# Neural-network predictions for real and hypothetical materials

We ran ML-DFT-PBEsol on the (20-21) surface plane of hexagonal Hf15N2PSi9 (P6/mmm) and found that its WF is 3.90 eV. We ran ML-DFT-r2SCAN on the (110) surface plane of cubic Au3NaO4 (Pm-3n) and found that its WF is 5.37 eV. We ran ML-DFT-r2SCAN on the (001) surface plane of tetragonal GaLi5Ti (P4/mmm) and found that its WF is 2.99 eV. We ran ML-DFT-r2SCAN on the (10-12) surface of BeZr4N3 (P63/mmc) and found that its WF is 3.08 eV. When the (131) surface plane of monoclinic Co5Sn3 (C2/c) is calculated with ML-DFT-r2SCAN, the WF is 4.48 eV. We ran ML-DFT-r2SCAN on the (010) surface of CrSb2 (C2/m) and found that its WF is 4.57 eV. When the (001) surface plane of orthorhombic Rh5Ru (Cmmm) is calculated with ML-DFT-r2SCAN, the WF is 4.86 eV. We ran ML-DFT-r2SCAN on the (131) surface plane of orthorhombic EuSi6 (Cmcm) and found that its WF is 4.04 eV.